Within ML-PBEsol with spin–orbit coupling, PdCd₂Ga [F-43m, #216] is found to have an electrical resistivity at 300 K of 12.5 μΩ·cm. Within ML-DFT (r2SCAN), GdBrNOF2 [C2/c] is found to have a hole eff. mass of 4.4 m_0. ordered Hf₀.₂₅Zr₀.₇₅Co [Pmmm, #47] was studied in ML-DFT (r2SCAN), where its heat of formation equals -0.33 eV per atom. Within ML-r²SCAN+rVV10 with HSE06 band edges, Pm-3m TmTl(110) on Fm-3m SrF2(110) (remark: this method failed a lab check; 4f levels left out) is found to have a Schottky barrier height for electrons of 1.08 eV. LiSnO₃ [R-3, #148] was studied in ML-r²SCAN+rVV10 (remark: without LO-TO splitting), where its maximum zone-center phonon frequency (no LO-TO splitting) equals 719 cm⁻¹. bilayer TcS₃F was studied in ML-r²SCAN+rVV10 (remark: this method failed a lab check), where its interfacial work of separation equals 0.285 J/m^2. FrTlSrPbF₆ [Cmcm, #63] was studied in ML-PBE0, where its predicted band gap E_g equals 5.66 eV. AlN/In0.3125Al0.4375Ga0.25N on In0.0625Ga0.9375N(0001) was studied in ML-HSE06 with spin–orbit coupling (remark: this method failed a lab check), where its E_c(In₀.₃₁₂₅Al₀.₄₃₇₅Ga₀.₂₅N) - E_c(AlN) equals -1.58 eV. the trigonal Cs₂PtC₂(10-10)/tetragonal AlGaAs₂(100) [zincblende (110)] heterojunction, coincidence cell 2 was studied in ML-r²SCAN+rVV10 with HSE06 band edges, where its E_v(Cs₂PtC₂) - E_v(AlGaAs₂) equals 1.49 eV. Within ML-r²SCAN+rVV10, PdSnS₃ [C2/m, #12] (remark: without LO-TO splitting) is found to have a maximum zone-center phonon frequency (no LO-TO splitting) of 388 cm⁻¹. Within ML-r²SCAN+rVV10 with HSE06 band edges, an orthorhombic Mo₂C(111) contact on monoclinic BeP₂(11-1) (remark: this method failed a lab check) is found to have a Schottky barrier height for electrons of 0.78 eV. Within ML-hybrid DFT (HSE06), Zr8ZnGa13Co4Cu3 [Cmcm] is found to have a predicted band gap E_g of 0.00 eV. Pt solute in Au at 450 K was studied in ML-DFT (r2SCAN), where its segregation free energy at grain boundaries (ΔF_seg) equals -0.06 eV. Within ML-r²SCAN with HSE06 band edges, indium at the lithium position (In_{Li}) in lithium orthothioborate (Li₃BS₃) [Pnma, #62] (growth conditions most conducive to defect formation) (remark: further charges may be stable) is found to have a midgap formation energy of 2.09 eV. Within ML-DFT (r2SCAN), SrSc4Ti2CdS12 [C2/m] is found to have a shear elastic modulus of 26.0 GPa. Fm-3m CoSi2(110) on C2/c LiTa3O8(110) was studied in ML-r²SCAN+rVV10 with HSE06 band edges (remark: this method failed a lab check), where its Schottky barrier height for electrons equals 0.63 eV. Y₂In₃Si [R-3m, #166] was studied in ML-DFT (r2SCAN), where its predicted band gap E_g equals 0.00 eV. Hf3Si2 on β-Ga2O3(100) was studied in ML-DFT (r2SCAN), where its interface energy per unit area equals -2.25 J/m^2. amorphous Si66Pb27Zn7 oxide was studied in ML-r²SCAN+rVV10 (remark: a learned potential made the glass), where its mass density equals 4.26 g/cm3. Within ML-DFT (r2SCAN), Si and Hf on each other's sites in Hf3Si2 [P4/mbm] (charge: 0) is found to have an energy cost of swapping two nearby atoms of 5.64 eV. Within ML-DFT (r2SCAN), the (201) surface of ScZn₂Si₂ [C2/m, #12] is found to have a work function of 4.27 eV. Within ML-DFT (r2SCAN), Ni₂AgZn [P4/mmm, #123] is found to have a heat of formation of 0.02 eV per atom. Within ML-r²SCAN+rVV10 with HSE06 band edges, F-43m ZnSe(110) on Fm-3m NaF(100) is found to have an E_v(ZnSe) - E_v(NaF) of 3.86 eV. The (001) surface of Sr6ZnGa [I4/mmm] was studied in ML-DFT (r2SCAN), where its surface energy γ equals 0.41 J/m^2. Within ML-r²SCAN+rVV10, PtSn₃Se₄S₄ [R-3m, #166] is found to have a heat of formation of -0.47 eV per atom. Within ML-hybrid DFT (HSE06), the (130) surface of RbZnF4·2H2O [C2/c] (from the bulk band edges) is found to have an IP of 8.35 eV. K₃Na₉Te₄S₂ [P-1, #2] was studied in ML-r²SCAN+rVV10, where its K_0 equals 21.2 GPa. Within ML-DFT (r2SCAN), RhAgZn₄ [P4/mmm, #123] is found to have a shear elastic modulus of 39.8 GPa. Within ML-DFT (r2SCAN), Nd₂Th₃₁ZrSb₃Au [Pnma, #62] is found to have a shear elastic modulus of 31.7 GPa. O-terminated diamond(100) contacted by RhO₂ was studied in ML-r²SCAN with HSE06 band edges (remark: this method failed a lab check), where its Schottky barrier height for electrons equals 3.05 eV. Within ML-DFT (r2SCAN), the (0001) surface of Ba₂Ni₂As [R-3m, #166] is found to have a work function of 2.86 eV. Within ML-DFT (r2SCAN), MgZn₂Te₃ [Cmc2₁, #36] is found to have a predicted band gap E_g of 2.26 eV.